Calculated results with some random noise added

When the W-vacancy pair (W_Hf–Vac_O) in m-HfO₂ is calculated with approximate HSE06, the binding energy E_b (W_Hf⁻ + Vac_O⁻ ⇌ (W_Hf–Vac_O)²⁻, positive = bound) is 1.23 eV.

When the La-Y pair (La_Zr–Y_Zr) in baddeleyite (O₂Zr) is calculated with approximate HSE06, the binding energy E_b (neutral defects, positive = bound) is 1.22 eV.

We ran approximate HSE06 on the Ca-vacancy pair (Ca_Ga–Vac_N) in wurtzite GaN and found that its charge-state transition level (+/0) referenced to the VBM is 1.04 eV.